Machine-learning estimates for possibly hypothetical materials:

| Formula | Space group | System | Method | Remark | Result |
|---|---|---|---|---|---|
| bilayer ScBr(OH)2 (group 62) | - | - | ML-r2SCAN+rVV10 | this method failed a lab check | work of separation 0.57 J/m² |
| a-Si₀.₅₅Ta₀.₂₄Sc₀.₂₁O₂.₀₂ | - | - | an ML model of a learned potential | - | density 3.8 g/cm³ |
| GaTeBr | Pnnm, orthorhombic | vacant Br site (Va_Br) | ML-DD-RSH-CAM | further charges may be stable | transition level above valence band (0/-1) 2.0 eV |
| scandium oxysulfide (0001) (P6₃/mmc)/ruthenium dioxide (101) (P4₂/mnm) interface | - | - | ML-r2SCAN+rVV10 | this method failed a lab check | work of separation 1.8 J/m² |